Estimates for ideal, clean interfaces

film of W (110) on Si-ended V3Si (111) (A15 type)
functional: ML-r2SCAN+rVV10
remark: this method has passed no lab check, and failed one on pairs that react
separation work: 4.68 J m⁻²

β-ZrMo2O8 (001) with a fluorite-type PrH2 (110) overlayer
functional: ML-r2SCAN+rVV10
remark: this method failed a lab check: work of separation
ideal work of separation (W_sep): 1.89 J m⁻²

hexagonal Pt2Si3 (10-10) with a tetragonal Nb4O5 (100) overlayer
functional: ML-r2SCAN+rVV10
ideal work of separation (W_sep): 2.71 J m⁻²

tetragonal Ta2B (101) with a bcc Ta (100) overlayer
functional: ML-r2SCAN+rVV10
ideal work of separation (W_sep): 5.18 J m⁻²

cubic YMg (111) with a cubic SrHg (100) overlayer
functional: ML-r2SCAN+rVV10
ideal work of separation (W_sep): 2.18 J m⁻²

TaN (10-11) (P-6m2) with a cubic V3Si (110) overlayer
functional: ML-r2SCAN+rVV10
ideal work of separation (W_sep): 4.48 J m⁻²

Pb(001) on BaF2(110) (fluorite structure)
functional: ML-r2SCAN+rVV10
remark: this method failed a lab check: a work of adhesion's change between two substrates
separation work: 0.27 J m⁻²

hexagonal Mg (10-10) with a cubic TiC (100) overlayer
functional: ML-r2SCAN+rVV10
ideal work of separation (W_sep): 1.87 J m⁻²

rhombohedral RbLuO2 (0001) with a hexagonal Zn (0001) overlayer
functional: ML-r2SCAN+rVV10
remark: this method failed a lab check: work of separation
ideal work of separation (W_sep): 0.4 J m⁻²

Fm-3m CaSe(100) on I4/mcm SrS2(112)
functional: ML-r2SCAN+rVV10
ideal work of separation (W_sep): 0.53 J m⁻²

cubic DyH2 (111) with an orthorhombic W2C (101) overlayer
functional: ML-r2SCAN+rVV10
ideal work of separation (W_sep): 3.04 J m⁻²

orthorhombic Bi2TeO5 (100) with a CsCl-type NdZn (100) overlayer
functional: ML-r2SCAN+rVV10
remark: this method failed a lab check: work of separation
ideal work of separation (W_sep): 2.82 J m⁻²

tetragonal Ti5Te4 (110) with an orthorhombic FeAl3Si2 (100) overlayer
functional: ML-r2SCAN+rVV10
ideal work of separation (W_sep): 0.93 J m⁻²

cubic InSb (100) with a cubic FeRh (100) overlayer
functional: ML-r2SCAN+rVV10
remark: this method failed a lab check: work of separation
ideal work of separation (W_sep): 2.64 J m⁻²

CrB-type TaB (111) with a cubic TaC (100) overlayer
functional: ML-r2SCAN+rVV10
ideal work of separation (W_sep): 3.14 J m⁻²

film of CuZn (110) on Sn-ended Zr2SnC (0001) (211 MAX type)
functional: ML-r2SCAN+rVV10
remark: this method has passed no lab check, and failed one on pairs that react
separation work: 2.25 J m⁻²

hexagonal Hf5Ge3 (10-11) with an anti-ThCr2Si2-type Gd2BiO2 (103) overlayer
functional: ML-r2SCAN+rVV10
ideal work of separation (W_sep): 2.29 J m⁻²

film of Ir (001) on AlN (10−10) (wurtzite type)
functional: ML-r2SCAN+rVV10
remark: this method failed its lab check
separation work: 3.36 J m⁻²

Pnma Ni2Ge(001) on P63/mmc Ti3Al(0001)
functional: ML-r2SCAN+rVV10
ideal work of separation (W_sep): 4.58 J m⁻²

tetragonal VNi3 (001) with an orthorhombic TiGe2 (111) overlayer
functional: ML-r2SCAN+rVV10
ideal work of separation (W_sep): 3.71 J m⁻²

L12 HfIr3 (100) with a tetragonal TiAl3 (112) overlayer
functional: ML-r2SCAN+rVV10
ideal work of separation (W_sep): 5.5 J m⁻²

Pm-3m TbMg(100) on Fm-3m PbTe(100)
functional: ML-r2SCAN+rVV10
remark: this method failed a lab check: work of separation
ideal work of separation (W_sep): 2.01 J m⁻²

cubic ZrB12 (100) with an orthorhombic ZrGe2 (001) overlayer
functional: ML-r2SCAN+rVV10
ideal work of separation (W_sep): 2.31 J m⁻²

P-6m2 MoC(10-11) on P4/mmm FePt(101)
functional: ML-r2SCAN+rVV10
ideal work of separation (W_sep): 3.45 J m⁻²

rhombohedral LaAlO3 (01-12) with a tetragonal PtS (101) overlayer
functional: ML-r2SCAN+rVV10
ideal work of separation (W_sep): 0.88 J m⁻²

I4/m Nb5Te4(100) on Pm-3m TmIn3(110)
functional: ML-r2SCAN+rVV10
ideal work of separation (W_sep): 0.99 J m⁻²

orthorhombic Ca3GeO (121) with an antifluorite Rh2P (110) overlayer
functional: ML-r2SCAN+rVV10
remark: this method failed a lab check: work of separation
ideal work of separation (W_sep): 1.94 J m⁻²

Pnnm Zr2Se(110) on Cmcm Al2TiO5(010)
functional: ML-r2SCAN+rVV10
remark: this method failed a lab check: work of separation
ideal work of separation (W_sep): 2.07 J m⁻²

rhombohedral NaLuS2 (0001) with a hexagonal WSe2 (0001) overlayer
functional: ML-r2SCAN+rVV10
ideal work of separation (W_sep): 0.27 J m⁻²

tetragonal Bi2O2Se (103) with a trigonal Ge2Sb2Te5 (0001) overlayer
functional: ML-r2SCAN+rVV10
ideal work of separation (W_sep): 0.37 J m⁻²

hexagonal Ru (10-10) with a tetragonal TiAlN2 (001) [rock salt (100)] overlayer
functional: ML-r2SCAN+rVV10
ideal work of separation (W_sep): 3.88 J m⁻²

trigonal Ge2Sb2Te5 (0001) with an orthorhombic Au2O3 (110) overlayer
functional: ML-r2SCAN+rVV10
ideal work of separation (W_sep): 1.78 J m⁻²